Rough figures, taken from calculations and perturbed at random

approximate HSE run on 4H-carborundum, Mg at the Si position adjacent to Ti at the Si position (MgSi–TiSi) finished: E_bind (Mg_Si⁰ + Ti_Si⁰ → (Mg_Si–Ti_Si)⁰, positive if bound) = -0.12 eV